Output of a DFT surrogate for known or invented materials.

[ML-HSE06 hybrid DFT] La2NbSbO8 [Pmmn]: optical dielectric constant = 4.1
[ML-HSE06 hybrid DFT] KVBr3 [P6_3/mmc]: optical dielectric constant = 3.3
[ML-HSE06 hybrid DFT] Sr2Ca2Mg4CdF18 [P-31m]: optical dielectric constant = 2.0
[ML-r2SCAN meta-GGA] Na3ScIn2S6 [C2/m]: electronic part of the relative permittivity at the r²SCAN level = 5.6
[ML-r²SCANh] Sr9LuSbMo4O25 [P2_1/c]: optical dielectric constant = 4.3
[ML-HSE06 hybrid DFT] Gd5As2O10I [C2/m]: optical dielectric constant = 4.3
[ML-HSE06 hybrid DFT] LiGaAs2O7 [C2]: optical dielectric constant = 3.1
[ML-r2SCAN meta-GGA] Cs4Rb9Li3Te8 [P-1]: electronic part of the relative permittivity at the r²SCAN level = 3.7
[ML-r²SCAN and r²SCAN+rVV10] Al2SeS2 [P3m1]: optical dielectric constant = 5.7
[ML-HSE06 hybrid DFT] La3CoSn4O14 [R-3m]: optical dielectric constant = 4.2
[ML-HSE06 hybrid DFT] BiV3O9 [P21/m]: optical dielectric constant = 4.9
[ML-HSE06 hybrid DFT] HfTi2N4 [P2/c]: optical dielectric constant = 11
[ML-r2SCAN meta-GGA] K2Se3O7 [P-1]: electronic part of the relative permittivity at the r²SCAN level = 2.8
[ML-HSE06 hybrid DFT] NaSb5O8 [P-1]: optical dielectric constant = 4.2
[ML-HSE06, on the structure from r²SCAN+U] Li4Mn3Fe(BO3)4 [P1]: optical dielectric constant = 2.9
[ML-HSE06 hybrid DFT] Mn6NiIrO14 [R-3]: optical dielectric constant = 8